# Values estimated by a neural network for materials that may not exist

- RbNbH2Cl8 [P-1]: ML-r²SCAN+rVV10 mean electron effective mass 5.3 m_e
- ZnSiSbP [Cc], carriers: electrons: ML-HSE06 with spin-orbit coupling where it matters, over all directions mean electron effective mass 0.35 m_e
- NaGe3P3 [Pmc21]: ML-r²SCAN mean electron effective mass 0.42 m_e
- NaScSiO4 [P-1]: ML-r²SCAN+rVV10 mean electron effective mass 3.2 m_e
- C7H8ClBi3O4Se2 [P21]: ML-r²SCAN+rVV10 mean electron effective mass 1.76 m_e
- BaMn2O4 [I41/a]: ML-r²SCAN mean electron effective mass 4.7 m_e
- C6H3Br2ORb [P21/c]: ML-r²SCAN+rVV10 mean electron effective mass 3.8 m_e
- BaMn2CdP2F2 [P4/nmm]: ML-r²SCAN+rVV10, without spin-orbit coupling, over all directions mean electron effective mass 1.94 m_e